compound & symmetry & theory & elastic constant (C11) [GPa] \\
\hline
cubic SnAgPd & F$\bar{4}$3m & ML-r²SCAN & 121 \\
hexagonal InH$_3$ & P6$_3$/mmc & ML-r²SCAN & 58 \\